compound & space group & system & functional & remark & result \\
\hline
K$_{4}$Ge$_{2}$B$_{2}$Pt$_{10}$Rh$_{3}$ & P2$_{1}$, monoclinic & (100) face & ML-RPBE & - & adsorption energy of N by RPBE 0.6 eV \\
La$_{13}$Au$_{2}$ & P$\bar{1}$, triclinic & - & ML-r2SCAN meta-GGA & - & energy of formation -0.2 eV/atom \\
TiN (001)/TiO2-terminated SrTiO$_{3}$ (001) & - & - & ML-r2SCAN+rVV10 & this method failed a lab check & work of separation 1.7 J/m² \\
ScAu on CdZnTe$_{2}$ (001) & - & - & ML-r2SCAN with HSE06 band edges & this method failed a lab check & electron barrier 0.5 eV \\
Y$_{2}$ZnAs$_{2}$Se & P3m1, trigonal & (01$\bar{1}$4) face & ML-r2SCAN+rVV10 & - & surface energy 0.9 J/m2 \\
Al3Sc(111) on CoSi(001) (FeSi structure) & - & - & ML-r2SCAN+rVV10 & this method failed a lab check & work of separation 2.9 J/m² \\
Cr (110)/Y$_{2}$O$_{3}$ (110) & - & - & ML-r2SCAN+rVV10 & this method failed a lab check & work of separation 1.6 J/m² \\
K$_{3}$Cr$_{4}$O$_{12}$(PO$_{4}$) & Cc, monoclinic & - & ML-HSE06 hybrid DFT & - & predicted band gap 4.0 eV \\